Within ML-r²SCAN with HSE06's shift, non-crystalline LaNbTiOx (La:Nb:Ti = 51:32:17) (remark: a learned potential made the glass; this method failed a lab check) is found to have a n (λ = 633 nm) of 2.12.
La2Si2Bi (Cmmm, no. 65) was studied in ML-r²SCAN+rVV10, where its C_abs/V of a small sphere in water (400–700 nm) equals 15 μm²/μm³.
Sr3La2Co4MoO15 (R3m, no. 160) was studied in ML-DFT-r2SCAN, where its energy by which FM order is favored over the best competing order equals -42 meV per magnetic atom.
CuNbO4 (I4/mcm, no. 140) was studied in ML-r²SCAN and HSE06, where its electronic polarizability equals 10 Å³ per formula unit.
Within ML-DFT-r2SCAN, Sc3MnN4 (Cmmm, no. 65) is found to have a minimum plasma frequency of 1.3 eV.
Within ML-DFT-r2SCAN, Na2LaAl4Pb (P4/mbm, no. 127) is found to have a longitudinal acoustic velocity of 4.1 km/s.
TaMo15 (Cmmm) was studied in ML-DFT-r2SCAN, where its resistivity–mean free path product along the worst axis equals 8 ×10⁻¹⁶ Ω m².
Within ML-r²SCAN+rVV10, the interface between CuAu (101) and Ti-terminated Ti2AlN (0001) (remark: this method failed a lab check) is found to have a metal–substrate work of adhesion Wa (not exceeding 2σ_metal) of 2.8 J/m².